Estimates, from a fitted model

Columns: ML-estimated shear modulus [gigapascals]; ML-estimated Debye temperature [K]; ML-estimated thermal conductivity [W m⁻¹ K⁻¹]; ML-estimated average atomic volume [Å³]; ML-estimated formation enthalpy per atom [eV atom⁻¹]
F3 K1 Sr1 is 22.8, 336, 3.16, 18.83, -3.7
P7 Re3 is 144, 557, 17.6, 14.59, -0.47
C1 Co4 is 72, 411, 16.3, 9.82, 0.08
TaC0.9408Ga0.0392 [Fm-3m] is 203, 566, 34.9, 11.14, -0.71
Fe1 Pd1 V1 is 71, 361, 16.0, 13.42, -0.17
Bi14O20(MoO4) is 28.3, 231, 1.06, 16.22, -1.3
Ti$_3$Si$_{0.51}$Ge$_{0.49}$C$_2$ is 134, 731, 31.1, 12.11, -0.9
Sn4.53Ni4Sb7.47 is 41.1, 248, 24.2, 22.8, -0.22
rhombohedral P1 Si6 [R$\bar{3}$m] is 63, 582, 20.6, 19.47, -0.11
Ag1 Mn3 Pt6 is 75, 271, 44.1, 15.12, -0.38
Si$_{0.9}$Ge$_{0.1}$O$_2$ is 41.7, 551, 4.06, 12.76, -3.0
P2CS is 9.8, 223, 9.5, 20.6, 0.21
cubic Ti$_{0.885}$Cr$_{0.1098}$W$_{0.0022}$O$_{0.0018}$ [Im$\bar{3}$m] is 36.1, 323, 10.4, 16.92, 0.00
Zr3GaCN is 112, 504, 15.7, 14.92, -1.2
Ge0.9Si0.1Se2 is 13.1, 186, 1.64, 27.5, -0.36
Li1 Nd1 O2 is 54, 416, 2.47, 12.90, -3.1
monoclinic Pt1 S6 Zr2 [C2] is 26.5, 250, 12.7, 20.8, -1.3
O1 Zn2 is 25.4, 291, 8.3, 14.00, -1.0
Fe10Co7B2Mo2 is 93, 458, 14.2, 11.21, -0.12
Si7 V1 is 83, 620, 13.3, 15.80, -0.11
Al6P is 40.0, 465, 34.2, 18.20, -0.14
Al1 Fe1 Rh4 is 89, 378, 17.7, 13.69, -0.43
Cd2 P4 Si1 Sn1 is 35.3, 323, 5.01, 23.0, -0.24
Bi3 Mo5 is 49.6, 232, 10.0, 19.74, 0.17
Ba2GeO4 [Pnma] is 33.5, 311, 2.05, 17.00, -2.8
Tm$_{0.9}$Sm$_{0.1}$ is 27.2, 182, 8.6, 30.4, -0.07
Ga3 P5 Zn3 is 48.5, 387, 5.6, 19.17, -0.41
Y$_{0.9}$Er$_{0.1}$ is 25.0, 225, 9.5, 32.8, -0.09
Er$_{0.53}$Ho$_{0.47}$ is 27.1, 184, 9.9, 30.7, -0.08
C4 Li6 Si1 Sn1 is 42.5, 521, 4.26, 12.19, -0.13
Cu$_2$Ga$_{0.02}$Ge$_{0.98}$Se$_3$ is 22.8, 245, 1.65, 21.7, -0.30
Bi3 Cl1 O8 Si2 is 40.9, 330, 1.80, 15.11, -2.1